Formula, Space group, Theory, Universal elastic anisotropy (AU)
ordered Zr0.25Hf0.75Ru, "Pmmm, no. 47", ML-r2SCAN, 0.285
CaCu2Ni4Sr3Y, "Pmn21, no. 31", ML-r2SCAN, 0.73
Sb3Se6Y, "P21/m, no. 11", ML-r2SCAN+rVV10, 2.24
CrF7Sn, "P4/mbm, no. 127", ML-r2SCAN+U, 2.27
CdIn2NNi, "P63/mmc, no. 194", ML-r2SCAN, 0.47
Cu2Mg3Pt, "P-3m1, no. 164", ML-r2SCAN, 3.8
Cu2Fe4GeRh, "P-4m2, no. 115", ML-r2SCAN, 4.6
LaMg5Rh6, "Cmmm, no. 65", ML-r2SCAN, 0.168
AuBiPt2, "Fm-3m, no. 225", ML-r2SCAN, 3.5
CuOSe2SrY, "Cmcm, no. 63", ML-r2SCAN, 0.42
Si2SrW, "Pmc21, no. 26", ML-r2SCAN, 0.29
LiMnRuY3, "R-3m, no. 166", ML-r2SCAN, 0.34
BCa2Cr6La, "P3m1, no. 156", ML-r2SCAN, 0.37
YCuSnSe2S, Cmcm, ML-r2SCAN+rVV10, 0.78
Hf4In5Re2, "P2/m, no. 10", ML-r2SCAN, 0.30
Sr8Ca2Ga3Ge7, Cm, ML-r2SCAN, 0.209